Estimates for ideal, clean interfaces

ML-estimated r2SCAN+rVV10 gives the Y3Ge4(001) (Cmcm)/Ag(110) (Fm-3m) interface an ideal work of separation (W_sep) of 1.61 J m-2.

ML-estimated r2SCAN+rVV10 predicts that the C(0001) (P63/mmc)/Na2O(111) (Fm-3m) interface (remark: this method failed a lab check: work of separation) has an ideal work of separation (W_sep) of 0.33 J m-2.

ML-estimated r2SCAN+rVV10 gives the PbTe(100) (Fm-3m)/CdSe(11-20) (P63mc) interface an ideal work of separation (W_sep) of 0.29 J m-2.

ML-estimated r2SCAN+rVV10 predicts that the NbPd3(001) (I4/mmm)/SnO(001) (P4/nmm) interface (remark: this method failed a lab check: work of separation) has an ideal work of separation (W_sep) of 1.87 J m-2.

ML-estimated r2SCAN+rVV10 gives Pm-3m YMg(111) on P-6m2 InSe(0001) (remark: this method failed a lab check: work of separation) an ideal work of separation (W_sep) of 2.25 J m-2.

ML-estimated r2SCAN+rVV10 predicts that Pbam Y4C5(010) on R-3m NaInS2(10-11) (remark: this method failed a lab check: work of separation) has an ideal work of separation (W_sep) of 1.77 J m-2.

ML-estimated r2SCAN+rVV10 gives the Cu(111) (Fm-3m)/CaUO4(01-12) (R-3m) interface (remark: this method failed a lab check: work of separation) an ideal work of separation (W_sep) of 1.15 J m-2.

ML-estimated r2SCAN+rVV10 predicts that the TaO2(110) (P42/mnm)/Ti3AlC(100) (Pm-3m) interface has an ideal work of separation (W_sep) of 2.58 J m-2.

ML-estimated r2SCAN+rVV10 predicts that P63/mmc Nb4AlC3(0001) on R-3m NaScO2(0001) (remark: this method failed a lab check: work of separation) has an ideal work of separation (W_sep) of 0.64 J m-2.

ML-estimated r2SCAN+rVV10 predicts that the MoP(0001) (P-6m2)/K(100) (Im-3m) interface has an ideal work of separation (W_sep) of 1.65 J m-2.

ML-estimated r2SCAN+rVV10 gives the LiGa(100) (Fd-3m)/Bi12GeO20(100) (I23) interface (remark: this method failed a lab check: work of separation) an ideal work of separation (W_sep) of 1.56 J m-2.

ML-estimated r2SCAN+rVV10 gives the Pd4Se(110) (P-421c)/ZrO2(001) (P42/nmc) interface (remark: this method failed a lab check: work of separation) an ideal work of separation (W_sep) of 1.35 J m-2.

ML-estimated r2SCAN+rVV10 gives P-3m1 ZrTe2(0001) on P-31c Ti6O(0001) an ideal work of separation (W_sep) of 2.03 J m-2.

ML-estimated r2SCAN+rVV10 gives the Ir(110) (Fm-3m)/Ti2N(210) (P42/mnm) interface an ideal work of separation (W_sep) of 5.31 J m-2.

ML-estimated r2SCAN+rVV10 gives the ThGe(100) (Fm-3m)/Sr4As2O(101) (I4/mmm) interface (remark: this method failed a lab check: work of separation) an ideal work of separation (W_sep) of 0.85 J m-2.

ML-estimated r2SCAN+rVV10 gives the Mg(10-11) (P63/mmc)/Cu2MgSiS4(010) (Pmn21) interface (remark: this method failed a lab check: work of separation) an ideal work of separation (W_sep) of 0.71 J m-2.